tetragonal Zn9Cu5Pd6Pt5 [P-4m2] by ML-r2SCAN meta-GGA => E_coh (SOC) 3.73 eV per atom
cubic TaRh3Ge3 [Ia-3d] by ML-r2SCAN meta-GGA => E_coh (SOC) 5.34 eV per atom
Y2Ni3Ga5 [Cmc21] by ML-r2SCAN meta-GGA => E_coh (SOC) 4.15 eV per atom
La5Sn2Sb2 [Cmce] by ML-r²SCAN+rVV10 => E_coh (SOC) 4.79 eV per atom
tetragonal Mn3Pd12Bi [P4/mmm] by ML-r2SCAN meta-GGA => E_coh (SOC) 4.11 eV per atom
orthorhombic Hf4Sc4BiP2Au [Immm] by ML-r2SCAN meta-GGA => E_coh (SOC) 5.17 eV per atom
hexagonal LaPt3AuB [P6/mmm] by ML-r2SCAN meta-GGA => E_coh (SOC) 5.66 eV per atom
trigonal Ca3Au4In2Ga2 [P-3m1] by ML-r2SCAN meta-GGA => E_coh (SOC) 3.45 eV per atom
Cs2PbMnCl6 [Fm-3m] by ML-r²SCAN+rVV10 => E_coh (SOC) 3.32 eV per atom
hexagonal HgAuH7 [P63] by ML-r2SCAN meta-GGA => E_coh (SOC) 2.07 eV per atom
orthorhombic SrIr2Al5 [Immm] by ML-r2SCAN meta-GGA => E_coh (SOC) 4.81 eV per atom
tetragonal Hf6Nb2InNi20Sn3 [P4/mmm] by ML-r2SCAN meta-GGA => E_coh (SOC) 5.18 eV per atom
monoclinic Cu6NiSbAu11 [C2/m] by ML-r2SCAN meta-GGA => E_coh (SOC) 3.66 eV per atom
monoclinic Ti2GaAl6 [C2/m] by ML-r2SCAN meta-GGA => E_coh (SOC) 3.99 eV per atom
CsCa9Ti3Sn12Bi8 [Pm] by ML-r2SCAN meta-GGA => E_coh (SOC) 3.12 eV per atom
SnNb8O21 [P2/c] by ML-r2SCAN meta-GGA => E_coh (SOC) 6.60 eV per atom
Mg15Sn2Ge4B3 [Imm2] by ML-r2SCAN meta-GGA => E_coh (SOC) 2.82 eV per atom
tetragonal C13H10Cl2N2PdS [P-4] by ML-r²SCAN+rVV10 => E_coh (SOC) 5.01 eV per atom
Nb3As2 [P4/m] by ML-r2SCAN meta-GGA => E_coh (SOC) 5.65 eV per atom
rhombohedral CsAlAsH [R3m] by ML-r²SCAN+rVV10 => E_coh (SOC) 3.05 eV per atom
Na2Sn3Br8 [P3] by ML-r²SCAN+rVV10 => E_coh (SOC) 2.81 eV per atom
tetragonal Ti3AuSb5 [P4/mmm] by ML-r²SCAN+rVV10 => E_coh (SOC) 3.89 eV per atom
monoclinic Cs2PdSnF8 [P2/m] by ML-r2SCAN meta-GGA => E_coh (SOC) 3.84 eV per atom
monoclinic Hf3Zr6Cu8PdRh [C2] by ML-r2SCAN meta-GGA => E_coh (SOC) 5.17 eV per atom
rhombohedral Sn3Ru4Te [R-3m] by ML-r2SCAN meta-GGA => E_coh (SOC) 4.43 eV per atom
tetragonal TiCuGa2 [P4/mmm] by ML-r2SCAN meta-GGA => E_coh (SOC) 3.94 eV per atom
monoclinic Mn2Pd6Cu [C2/m] by ML-r2SCAN meta-GGA => E_coh (SOC) 4.25 eV per atom
tetragonal BaIr2GaIn [I4mm] by ML-r2SCAN meta-GGA => E_coh (SOC) 4.42 eV per atom
Al3Sn [Pm-3m] by ML-r2SCAN meta-GGA => E_coh (SOC) 3.17 eV per atom
tetragonal Te3HfPt4 [P4/mmm] by ML-r2SCAN meta-GGA => E_coh (SOC) 4.64 eV per atom
monoclinic Ge3Pt2In [P21/c] by ML-r2SCAN meta-GGA => E_coh (SOC) 4.32 eV per atom
orthorhombic Mn2Pt5Se [Pbam] by ML-r2SCAN meta-GGA => E_coh (SOC) 4.79 eV per atom